Task: estimate the ML-r²SCAN result for Co2Ru2Ir5 (P-1).
Answer: estimated energy gap including spin-orbit interaction 0.0 eV

Q: What does ML-r²SCAN give for PtSSe (P213) (T = 300 K)?
A: The lattice thermal conductivity is 19 W/mK.

Task: estimate the ML-r²SCAN result for the (111) NbRh2 surface (Fd-3m).
Answer: mean in-plane tensile surface stress 2.4 N/m

Q: What does ML-r²SCAN give for Sr6Pd5O15 (C2)?
A: The longitudinal elastic wave velocity (vl) is 5.1 km s⁻¹.

Q: What does ML-r²SCAN give for Ca2Pd5Zn5 (Pmmm)?
A: The L* value is 83.

Task: estimate the ML-r²SCAN result for Au3SnTa2 (Cmmm).
Answer: L* value 79

Task: estimate the ML-r²SCAN result for La4IrCu2 (C2221).
Answer: real permittivity ε′ at 633 nm -7

Q: What does ML-r2SCAN+U give for F6KPdSc (P-31c)?
A: The electron effective mass in the ab plane is 47 mₑ.

Task: estimate the ML-r²SCAN result for Ag7Au12Ba3Li7 (I4/mmm).
Answer: D(EF) 0.25 per eV per atom

Task: estimate the ML-r2SCAN+rVV10 result for Br6MgNp (C2/m).
Answer: energy offset ΔE to the next same-spin valence band 0.03 eV

Task: estimate the ML-r²SCAN result for KLaO4P (P4/nmm).
Answer: magnetic moment 0.00 μB per atom

Task: estimate the ML-HSE result for F32Ge3K6La2Rh2 (C2/m).
Answer: optical reflectivity at photon energies below Eg 0.037